Estimated by a model fitted to DFT

- α-quartz SiO2, nearest-neighbor F_i–C_i pair: ML-HSE06 pair binding energy (C_i[+] + F_i[0] -> (C_i-F_i)[+], > 0 is attractive) 3.83 eV
- β-Ga2O3, nearest-neighbor Cr_i–P_Ga pair: surrogate HSE06 pair binding energy (P_Ga[2+] + Cr_i[0] -> (P_Ga-Cr_i)[2+], > 0 is attractive) 0.59 eV
- wurtzite AlN [P63mc], La on Al's site next to Li on Al's site: ML-HSE06 pair binding energy (neutral pair from neutral constituents, > 0 is attractive) 0.86 eV
- argutite (GeO2), nearest-neighbor Ta_Ge–F_O pair: estimated HSE06 pair binding energy (F_O[+] + Ta_Ge[+] -> (F_O-Ta_Ge)[2+], > 0 is attractive) -0.44 eV
- 4H-SiC, nearest-neighbor Fe_i–Si_C pair: ML-HSE06 pair binding energy (Si_C[0] + Fe_i[0] -> (Si_C-Fe_i)[0], > 0 is attractive) 0.35 eV
- Si, nearest-neighbor H_i–Co_i pair: ML-predicted HSE06 pair binding energy (Co_i[+] + H_i[−] -> (Co_i-H_i)[0], > 0 is attractive) 1.27 eV
- ferroelectric orthorhombic HfO2, nearest-neighbor K_i–Mg_Hf pair: estimated HSE06 pair binding energy (Mg_Hf[2−] + K_i[+] -> (Mg_Hf-K_i)[−], > 0 is attractive) 1.07 eV
- 2H-WS2, nearest-neighbor Ga_W–F_S pair: ML-HSE06 pair binding energy (F_S[+] + Ga_W[2−] -> (F_S-Ga_W)[−], > 0 is attractive) 1.87 eV
- alpha-Al2O3 [#167], nearest-neighbor Sn_Al–Ge_Al pair: ML-estimated HSE06 pair binding energy (Ge_Al[+] + Sn_Al[+] -> (Ge_Al-Sn_Al)[2+], > 0 is attractive) -0.45 eV
- HfZrO4 [#7], nearest-neighbor Ti_Zr–Sc_Hf pair, alloy in an ordered configuration: surrogate HSE06 pair binding energy (Sc_Hf[0] + Ti_Zr[0] -> (Sc_Hf-Ti_Zr)[0], > 0 is attractive) 0.14 eV
- GaAs, nearest-neighbor Vac_As–P_Ga pair: estimated HSE06 pair binding energy (P_Ga[0] + Vac_As[−] -> (P_Ga-Vac_As)[−], > 0 is attractive) 1.29 eV